Approximate values from a learned model for real and hypothetical materials (not simulated directly).

[ML-HSE] Mn3B7O13I [#219], substitutional niobium on the manganese site (Nb_Mn) (remark: further charges may be stable): trap level Et − Ev (-1/0) = 4.63 eV
[ML-HSE] TiOF2 [#29], substitutional iron on the titanium site (Fe_Ti) (remark: further charges may be stable): trap level Et − Ev (-1/0) = 1.69 eV
[ML-r2SCAN with HSE06 band edges] C20H18N4NiO6 [P-1], O vacancy (remark: further charges may be stable): trap level Et − Ev (-1/0) = 3.05 eV
[ML-r2SCAN+rVV10 with HSE06 band edges] ordered Mg0.75Cd0.25Se [#115], substitutional lithium on the magnesium site (Li_Mg) (remark: further charges may be stable): trap level Et − Ev (-1/0) = 0.81 eV